monoclinic Ni3Sc3AsP2 (C2/m, monoclinic) | ML-r²SCAN | elastic modulus c33 242 GPa